Surrogate-model predictions

[estimated r2SCAN+rVV10] Pt2Si (101)/Fe3Si (111) interface: interfacial work of separation = 4.4 J/m2
[estimated r2SCAN+rVV10] Zr (10-10)/CoPt (001) interface: interfacial work of separation = 5.1 J/m2
[estimated r2SCAN+rVV10] La(001) on ThO2(111) (fluorite structure) (remark: this method failed a lab check: a work of adhesion's change between two substrates): interfacial work of separation = 1.3 J/m2
[estimated r2SCAN+rVV10] Li2ZrF6 (10-10)/Ca2SiO4 (100) interface: interfacial work of separation = 0.8 J/m2
[estimated r2SCAN+rVV10] HfW2 (111)/YMg (100) interface: interfacial work of separation = 3.4 J/m2
[estimated r2SCAN+rVV10] Fm-3m Li3Sb(100) on C2/c LaNbO4(110): interfacial work of separation = 1.7 J/m2
[estimated r2SCAN+rVV10] Ta3B2 (111)/ZrTe2 (0001) interface: interfacial work of separation = 1.5 J/m2
[estimated r2SCAN+rVV10] CrB4 (100)/Hf3Ge2 (100) interface: interfacial work of separation = 4.4 J/m2